Predictions of a model fitted to DFT for real and hypothetical materials (not first-principles results)

monoclinic Al2WO6 (P2/c), antisite tungsten on the aluminum sublattice | ML-r2SCAN with HSE06 band edges (remark: further charges may be stable) | (0/+) CTL above the VBM 3.33 eV
cubic Mg4TeSe3 (P-43m), fluorine on the selenium site | ML-HSE06 (remark: further charges may be stable) | (0/+) CTL above the VBM 2.57 eV
orthorhombic Cd2ZnSe3 (Imm2), indium on the cadmium site | ML-HSE06 (remark: further charges may be stable) | (0/+) CTL above the VBM 1.71 eV
monoclinic SbAsO3 (P2_1/c), tellurium on the arsenic site | ML-r2SCAN+rVV10 with HSE06 band edges (remark: further charges may be stable) | (0/+) CTL above the VBM 2.86 eV
orthorhombic yttrium oxytungstate (Y2WO6) (P2_12_12_1), magnesium on the yttrium site | ML-HSE06 (remark: further charges may be stable) | (0/+) CTL above the VBM 1.05 eV
Ra2InO3Br (P4/nmm), F on O's site | ML-r2SCAN with HSE06 band edges (remark: further charges may be stable) | (0/+) CTL above the VBM 2.83 eV
monoclinic Sr4AlNbO8 (P2_1/c), yttrium on the strontium site | ML-HSE06 (remark: further charges may be stable) | (0/+) CTL above the VBM 4.05 eV
orthorhombic osmium sesquisilicide (Os2Si3) (Pbcn), interstitial hydrogen atom | ML-r2SCAN with HSE06 band edges (remark: further charges may be stable) | (0/+) CTL above the VBM 1.48 eV
Cu2CN2 (I4/mmm), Cu vacancy | ML-HSE06 (remark: further charges may be stable) | (0/+) CTL above the VBM 0.01 eV
Cu2BeSnSe2S2 (Fmm2), Ga on Sn's site | ML-r2SCAN with HSE06 band edges (remark: further charges may be stable) | (0/+) CTL above the VBM 0.01 eV
Sr4CaO5 (I4/m), La on Ca's site | ML-r2SCAN with HSE06 band edges (remark: further charges may be stable) | (0/+) CTL above the VBM 4.91 eV
rhombohedral tungsten diselenide (WSe2) (R3m), interstitial hydrogen atom | ML-HSE06 (remark: further charges may be stable) | (0/+) CTL above the VBM 1.22 eV
hexagonal aluminum nitride (AlN) (P6_3/mmc), carbon on the nitrogen site | ML-HSE06 (remark: further charges may be stable) | (0/+) CTL above the VBM 0.67 eV
orthorhombic Mg2NbN3 (Ccc2), magnesium vacancy defect | ML-HSE06 (remark: further charges may be stable) | (0/+) CTL above the VBM 0.89 eV
orthorhombic zinc silicon phosphide (ZnSiP2) (Pna2_1), antisite zinc on the silicon sublattice | ML-r2SCAN with HSE06 band edges (remark: further charges may be stable) | (0/+) CTL above the VBM 0.17 eV
BaHfN2 (P4/nmm), Fe on Hf's site | ML-r2SCAN with HSE06 band edges (remark: further charges may be stable) | (0/+) CTL above the VBM 0.77 eV